Machine-learning estimates, not calculations

surrogate r2SCAN+rVV10 gives InGaAs₂(001) [zincblende (100)] covered by PtSb(10-10) (remark: this method failed a lab check: work of separation) a work of separation (WoS) of 0.68 J m-2.
surrogate r2SCAN+rVV10 predicts that the Nb(110)/ZrSiO₄(100) interface (remark: this method failed a lab check: a work of adhesion's change between two substrates) has an interfacial cleavage energy of 1.63 J m-2.